Learned estimates of DFT results for possibly hypothetical materials (not calculations):

- Mg₈Ge [R3̄]: ML-r2SCAN shear modulus 19.6 GPa